Surrogate-model predictions

ML-predicted r2SCAN+rVV10 gives Pnma Co2Si(001) on P-3m1 HfSe2(0001) (remark: this method failed a lab check: work of separation) a work of separation of 0.8 J/m².